Estimates for ideal, clean interfaces

{"formula": "Cs(111) [Im-3m]/Ni(111) [Fm-3m]", "xc": "ML-r²SCAN+rVV10", "W_sep [J m-2]": 0.9}
{"formula": "Pd3Sn(111) [Pm-3m]/ThNi2(0001) [P6/mmm]", "xc": "ML-r²SCAN+rVV10", "W_sep [J m-2]": 3.3}
{"formula": "AlB2(0001) [P6/mmm]/BaPd(111) [Cmcm]", "xc": "ML-r²SCAN+rVV10", "W_sep [J m-2]": 2.21}
{"formula": "YPt2(111) [Fd-3m]/PrHg(111) [Pm-3m]", "xc": "ML-r²SCAN+rVV10", "W_sep [J m-2]": 3.23}
{"formula": "SmRh(110) [Pm-3m]/SiO2(10-10) [P3221]", "xc": "ML-r²SCAN+rVV10", "remark": "this method failed a lab check: work of separation", "W_sep [J m-2]": 3.16}
{"formula": "Co(10-11) [P63/mmc]/RuTe2(100) [Pa-3]", "xc": "ML-r²SCAN+rVV10", "remark": "this method failed a lab check: work of separation", "W_sep [J m-2]": 1.92}
{"formula": "InNbO4(010) [P2/c]/Sc2O3(100) [Ia-3]", "xc": "ML-r²SCAN+rVV10", "W_sep [J m-2]": 1.36}
{"formula": "YGe(001) [Cmcm]/RuGa2(001) [Fddd]", "xc": "ML-r²SCAN+rVV10", "remark": "this method failed a lab check: work of separation", "W_sep [J m-2]": 2.29}
{"formula": "Bi2Ir2O7(111) [Fd-3m]/Al(111) [Fm-3m]", "xc": "ML-r²SCAN+rVV10", "W_sep [J m-2]": 3.08}
{"formula": "Pnma PdGe(101) on P21/c La2SiO5(010)", "xc": "ML-r²SCAN+rVV10", "remark": "this method failed a lab check: work of separation", "W_sep [J m-2]": 0.96}
{"formula": "Im-3m V(110) on F-43m InSb(110)", "xc": "ML-r²SCAN+rVV10", "remark": "this method failed a lab check: work of separation", "W_sep [J m-2]": 2.19}
{"formula": "Y3Ge5(010) [Fdd2]/BaMg2As2(10-11) [P-3m1]", "xc": "ML-r²SCAN+rVV10", "remark": "this method failed a lab check: work of separation", "W_sep [J m-2]": 0.74}
{"formula": "P6/mmm YGa2(0001) on C2/c CaGa4O7(110)", "xc": "ML-r²SCAN+rVV10", "remark": "this method failed a lab check: work of separation", "W_sep [J m-2]": 2.67}
{"formula": "Pm-3m NdCd(111) on P-3m1 AgScSe2(10-12)", "xc": "ML-r²SCAN+rVV10", "remark": "this method failed a lab check: work of separation", "W_sep [J m-2]": 1.65}
{"formula": "NdSF(001) [P4/nmm]/Cu2CdSiTe4(001) [I-42m]", "xc": "ML-r²SCAN+rVV10", "W_sep [J m-2]": 0.44}
{"formula": "NbAu2(10-11) [P6/mmm]/PbSb2O6(10-12) [P-31m]", "xc": "ML-r²SCAN+rVV10", "remark": "this method failed a lab check: work of separation", "W_sep [J m-2]": 2.1}